ML-r2SCAN+rVV10 gives Im-3m Nb(110) on Imma NiFe2O4(100) [spinel (110)] (remark: this method failed a lab check) a work of separation of 3.6 J/m².
ML-r2SCAN+rVV10 gives P63/mmc CaIn2P2(0001) on P63/mmc BaAgSb(11-20) (remark: this method failed a lab check) a work of separation of 1.3 J/m².